Machine-learning estimates for known or invented materials (not simulated directly):

[ML-r2SCAN] monoclinic AlGe2NaO6 (C2/c): widest phononic band gap = 100 cm^-1
[ML-r2SCAN+rVV10 shifted to the HSE06 gap] monoclinic Au2I6Pt (P21/c): long-wavelength index of refraction = 2.99